Machine-learning estimates, not calculations

compound, method, remark, work of separation [J/m²]
cubic BaSe(100) on top of orthorhombic Ca2Ge(100), estimated r2SCAN+rVV10, -, 0.9
cubic Co2FeAl(111) on top of tetragonal Nb4O5(201), estimated r2SCAN+rVV10, -, 2.9
tetragonal V3S(100) on top of cubic Cu(100), estimated r2SCAN+rVV10, -, 2.8
monoclinic CoGe(001) on top of cubic KZnF3(100), estimated r2SCAN+rVV10, this method failed a lab check: work of separation, 1.2
Pnma NaMgF3(010) on Cmc21 Bi2GeO5(110), estimated r2SCAN+rVV10, -, 0.9
rhombohedral PdCoO2(0001) on top of hexagonal TiSe(10-10), estimated r2SCAN+rVV10, -, 3.2
cubic Ag(111) on top of cubic ZrIr3(111), estimated r2SCAN+rVV10, -, 3.2
TaN(10-10) [P-6m2] on top of tetragonal Cu2ZnSiTe4(110), estimated r2SCAN+rVV10, this method failed a lab check: work of separation, 0.7
Fm-3m Pt(100) on Fddd RuAl2(111), estimated r2SCAN+rVV10, this method failed a lab check: work of separation, 4.6
cubic CoAl(111) on top of hexagonal V2AlC(0001), estimated r2SCAN+rVV10, -, 5.2
tetragonal Ir3Si(001) on top of hexagonal C(0001), estimated r2SCAN+rVV10, -, 0.5
hexagonal MoP(0001) on top of tetragonal NbP(001), estimated r2SCAN+rVV10, -, 4.8
C2/c Cu6Sn5(100) on Pm-3m LaSn3(100), estimated r2SCAN+rVV10, -, 1.5
Cmcm CrB(111) on P4/mmm BaNb4O6(100), estimated r2SCAN+rVV10, -, 3.5
cubic Fe3O4(100) on top of hexagonal Be(0001), estimated r2SCAN+rVV10, -, 1.6
hexagonal Pt2Ge(10-10) on top of cubic Ta(100), estimated r2SCAN+rVV10, -, 5.2
I4/mmm Hf3Te2(001) on P41212 TeO2(100), estimated r2SCAN+rVV10, this method failed a lab check: work of separation, 0.2
cubic LaPt2(110) on top of cubic ZnSe(110), estimated r2SCAN+rVV10, this method failed a lab check: work of separation, 1.5
Pnma PtSi(011) on I-42d CuBS2(101), estimated r2SCAN+rVV10, this method failed a lab check: work of separation, 1.7
Pm-3m ThRh3(100) on I41/amd Sn(110), estimated r2SCAN+rVV10, -, 3.9
cubic Ir(110) on top of orthorhombic Cu2CdSiSe4(010), estimated r2SCAN+rVV10, this method failed a lab check: work of separation, 1.9
hexagonal Hf5Ge3(10-10) on top of cubic KZnF3(110), estimated r2SCAN+rVV10, this method failed a lab check: work of separation, 2.1
cubic V(111) on top of hexagonal Zr(0001), estimated r2SCAN+rVV10, -, 4
tetragonal TaAs(001) on top of hexagonal Ti(10-11), estimated r2SCAN+rVV10, -, 4.8
rhombohedral BaNiF6(11-20) on top of hexagonal GaN(10-10), estimated r2SCAN+rVV10, -, 1
orthorhombic Ca2Sn(100) on top of rhombohedral ScBO3(10-11), estimated r2SCAN+rVV10, -, 1.1
tetragonal CuAu(110) on top of hexagonal CdBr2(0001), estimated r2SCAN+rVV10, this method failed a lab check: work of separation, 0.4
hexagonal Zr(0001) on top of hexagonal ZnO(0001)A, estimated r2SCAN+rVV10, this method failed a lab check: work of separation, 5
rhombohedral RbNdSe2(0001) on top of orthorhombic Rb2P3(111), estimated r2SCAN+rVV10, -, 0.3
orthorhombic TiGe2(001) on top of cubic CeO2(111), estimated r2SCAN+rVV10, this method failed a lab check: work of separation, 1.7
Cmmm Ta5B6(010) on P-3m1 Ni2In3(10-10), estimated r2SCAN+rVV10, -, 3.4
cubic ZrRh3(110) on top of tetragonal Co2B(101), estimated r2SCAN+rVV10, -, 4.6